Predictions of a model fitted to DFT for materials that may not exist.

Formula; Space group; Method; E_f [eV per atom]
triclinic SrZn4Ga6Se13; P-1; ML-r2SCAN+rVV10; -0.84